These calculated values have been blurred a little, so none is exact.

With approximate r²SCAN, the highest transition state energy for dopant hopping for Ru migration by the vacancy mechanism in TiC (Fm-3m, rock-salt, on Ti's site, paired with a vacancy of Ti) (remark: The search reached its limit of time before it had tried every likely hop, so a lower path is likelier than usual; The C atoms round a vacancy of Ti can bond to each other in many ways, of which a search meets only some) is 5.4 eV.
When wide sample 1 of the Si$_{0.5}$Ge$_{0.5}$/amorphous Ti$_{0.50}$(Si,Ge)0.50 interface with Ga in place of Si at site 1 of layer 3 (surrounded by 2 Ge and 2 Si) is treated with approximate HSE06 (VASP, unrelaxed), the electron barrier height shift is 0.32 eV.
Based on approximate HSE06 with spin–orbit coupling, the valence band offset (In$_{0.6875}$Al$_{0.3125}$As relative to Al$_{0.5625}$Ga$_{0.4375}$As$_{0.4375}$Sb$_{0.5625}$) for the InAlAs (In fraction 0.6875)/Al$_{0.5625}$Ga$_{0.4375}$As$_{0.4375}$Sb$_{0.5625}$ interface (substrate: InP(001)) is estimated at -0.3 eV.
In this work, the E$_b$ (isolated defects minus complex) for Al$_{\mathrm{Zr}}$′ + C$_{\mathrm{O}}$′′ -> (Al$_{\mathrm{Zr}}$–C$_{\mathrm{O}}$)′′′ for Al on Zr's site next to C on O's site in monoclinic ZrO2 (P21/c) at the approximate r²SCAN level is -0.3 eV.
The approximate HSE number for the metastable (−/2−) level's depth below the conduction band minimum of a Si monovacancy (V$_{\mathrm{Si}}$) in quartz (silicon(IV) oxide) (P3$_2$21, #154) (remark: the host may rearrange around v_Si(-2)) is about 3.7 eV.
Checked the approximate r2SCAN+rVV10 with HSE06 band edges conduction band offset (FeF$_2$ relative to TbNiSb) for a tetragonal FeF$_2$(001)/cubic TbNiSb(100) stack (remark: 4f levels left out) and got about 1.49 eV.
The entry for N$_{\mathrm{i}}$ diffusion in nickel monosilicide (Pnma, #62, orthorhombic) records the approximate r²SCAN three-dimensional diffusion barrier (upper limit) as 1.47 eV.
Q: What is the approximate HSE (2−/3−) level's depth below the conduction band minimum for As on Si's site next to a vacancy of Si in zinc-blende SiGe (F-43m, an ordered alloy) (remark: As_Si–v_Si(-2) can rearrange into a lower defect; As_Si–v_Si(-3) can rearrange into a lower defect)? A: about 0.0 eV.
The entry for ZrSi on top of InAs(001) (remark: this method failed a lab check: a barrier's change between two contacts on one III–V crystal; this method failed a lab check: a barrier's change between two nitrides or other such compounds on Si or Ge) records the approximate r2SCAN with HSE06 band edges p-SBH as 0.2 eV.
For Cu on Zn's site next to N on O's site in wurtzite ZnO (P63mc), the approximate HSE E$_b$ (isolated defects minus complex) for neutral pair from neutral constituents is 0.41 eV.
If you need the E$_b$ (isolated defects minus complex) for neutral pair from neutral constituents for Ge on Si's site next to S on C's site in 4H-SiC (P63mc), approximate HSE gives -0.07 eV.
Density functional theory with approximate r²SCAN puts the E$_b$ (isolated defects minus complex) for Y$_{\mathrm{Hf}}$′ + H$_{\mathrm{i}}^{•}$ -> (Y$_{\mathrm{Hf}}$–H$_{\mathrm{i}}$)$^{×}$ for Y at the Hf position paired with H in an interstitial position (Y$_{\mathrm{Hf}}$–H$_{\mathrm{i}}$) in hafnium(IV) silicate (I4$_1$/amd, #141) at about 0.33 eV.
Checked the approximate r2SCAN+rVV10 with HSE06 band edges p-SBH for a film of hexagonal ThNi$_2$(10$\bar{1}$1) on rhombohedral LaAlO$_3$(10$\bar{1}$4) (remark: this method failed a lab check: a barrier's change between two metals on one substrate) and got 4.2 eV.
Question: For diffusion of the Mg$_{\mathrm{Al}}$-V$_{\mathrm{Al}}$ complex in aluminium (Fm$\bar{3}$m, #225, fcc), what is the activation energy for diffusion in approximate r²SCAN? Answer: about 1.2 eV.
Within approximate HSE06 with spin–orbit coupling, the conduction band offset (Al$_{0.1875}$Ga$_{0.8125}$N relative to GaN) for the GaN/AlGaN (Al fraction 0.1875) interface (substrate: GaN(0001)) comes to 0.1 eV.
As for a Σ11(332) grain boundary in Rh, second form, with S in hole 1, in a 2-fold cell, the segregation energy normalised per defect with approximate r2SCAN (VASP, on a learned potential's structure, cutoff ev: 450, mesh ang: 32, semicore: True) comes out at -2.91 eV.
